ML-r²SCAN+U gives FeMnO$_4$Zn (space group Pnma, No. 62) (at 300 K) an isotopically pure lattice thermal conductivity of 5.7 W/(m K).

ML-r²SCAN+rVV10 predicts that AsBa$_2$Ca$_2$OSb (space group I4mm, No. 107) (at 300 K) has an isotopically pure lattice thermal conductivity of 3.13 W/(m K).

ML-r²SCAN gives CaGe$_2$N$_4$Zn (space group I-4, No. 82) a mean lattice thermal conductivity with one isotope of each element at 300 K by the Boltzmann equation in r2SCAN of 11.6 W/(m K).

ML-r²SCAN predicts that K$_2$O$_3$SnZn (space group P2$_1$3, No. 198) has a mean lattice thermal conductivity with one isotope of each element at 300 K by the Boltzmann equation in r2SCAN of 0.90 W/(m K).